# Approximate values from a learned model for real and hypothetical materials (not calculations)

According to ML-r²SCAN, Ag2BaI12Na2Rb6 in P-1 has a predicted band gap of 3.54 eV.
At the ML-r²SCAN level, a stack with a mixed oxide of vanadium (75%) and scandium (25%) between amorphous SiO2 and amorphous HfO2 (remark: a learned potential made the glass; this method failed a lab check; the HfO2 is largely crystalline) shows a threshold shift of -0.181 V.
According to ML-r²SCAN, the NiAl–Si(111) interface has an interface energy of 0.78 J/m².
According to ML-r²SCAN, the (010) surface of MgCuB4C4 in Cm has an ionization potential of 4.64 eV.
At the ML-r²SCAN level, AgMg4S6Sc in Fddd (remark: without LO-TO splitting) shows a highest zone-center phonon frequency of 365 cm⁻¹.
At the ML-HSE06 + SOC level, Si0.84375Ge0.15625/Si0.96875Ge0.03125 on Si0.25Ge0.75(001) (remark: this method failed a lab check) shows an electron barrier from the first layer into the second of -0.10 eV.
At the ML-PBEsol level, the (1 0 1) surface plane of MgPtSi in Pnma shows a surface energy of 1.16 J/m².
At the ML-r2SCAN+rVV10 level, amorphous Si63K27B10 oxide (remark: a learned potential made the glass) shows a Young's modulus of 37.2 GPa.
According to ML-r2SCAN and r2SCAN+rVV10, BaAgScTe3 in P21/m has a static dielectric constant of 16.3.
At the ML-r2SCAN+rVV10 with HSE06 band edges level, Al(111) on top of LaAlO3(10−10) (rhombohedral perovskite structure) shows an electron barrier of 1.26 eV.
At the ML-r²SCAN level, C4SSr3 in C2/m shows a predicted band gap of 2.16 eV.
At the ML-r2SCAN+rVV10 with HSE06 band edges level, O on Cu's site in CuZnGaS3 in P21 (in the growth that favours it most) (remark: further charges may be stable) shows a formation energy with Fermi level in mid gap of 1.91 eV.
According to ML-r2SCAN+rVV10, the LaSe(100)/LuS(100) interface (remark: this method failed a lab check) has a work of separation of 0.89 J/m².
At the ML-r2SCAN+rVV10 level, the Ag(110)/PdS2 monolayer contact shows a unrelaxed work of separation of 0.81 J/m².
According to ML-HSE06, Au2F8Ni in P21/c has a predicted band gap of 3.79 eV.
At the ML-r²SCAN level, the (10-14) surface plane of KPt7Y in R-3m shows a surface energy of 1.41 J/m².
At the ML-r²SCAN level, Br3O10Se2Tb5 in P2/c (remark: without LO-TO splitting) shows a highest zone-center phonon frequency of 893 cm⁻¹.
At the ML-r2SCAN+rVV10 level, the (010) surface of Th(CO3)(OH)2 in P21 (from the bulk band edges) shows an ionization potential of 7.28 eV.
According to an ML model of the study of a defect (r2SCAN+rVV10, against HSE06's band edges), Si on As's site in BAsH in P-3m1 (remark: further charges may be stable) has a defect's formation energy in mid-gap, under the growth that favours it of 0.71 eV.
At the ML-r2SCAN+rVV10 with HSE06 band edges level, a SrTiO3(100)/hexagonal GaN(11-20) stack, coincidence cell 2 shows a valence offset (film less substrate) of -1.07 eV.
At the ML-r²SCAN level, Ag3In2O4 in P-3m1 shows a bulk modulus of 133 GPa.
According to ML-r²SCAN, a dilute Ru solute in Mo in Im-3m has a heat of solution from its element of 0.60 eV.
According to ML-r2SCAN+rVV10, the (2 1 0) surface plane of TaTe4Ti4 in I4/m has a work function of 3.70 eV.
According to ML-r2SCAN and r2SCAN+rVV10, RbGeI3 in R3m has an electronic permittivity of 6.97.
According to ML-r2SCAN+rVV10, Te4TiZn2 in P21/m (remark: without LO-TO splitting) has a highest zone-center phonon frequency of 289 cm⁻¹.
According to ML-r2SCAN+rVV10, the (01-18) surface plane of Ca2PbSe3SnTe in R3m has a surface energy of 0.49 J/m².
At the ML-r2SCAN+rVV10 with HSE06 band edges level, a tetragonal GeO2(100)/PrN(100) stack, coincidence cell 2 (remark: 4f levels left out) shows a valence offset (film less substrate) of -3.62 eV.
According to ML-r2SCAN+rVV10, the (1 1 6) surface plane of hafnium disilicide in I41/amd has a work function of 4.41 eV.
According to ML-r2SCAN+D4, the (0 1 3) surface plane of PaSSe2 in Pm has a surface energy of 0.38 J/m².
At the ML-r2SCAN+rVV10 level, La23P3SeSi3Te16 in P1 shows a predicted band gap of 0.00 eV.
According to ML-r²SCAN, InNi2Sn2 in Cmmm has a plasma frequency of 5.51 eV.
At the ML-r²SCAN level, Bi4Mo2O in I4/mmm shows a predicted band gap of 0.00 eV.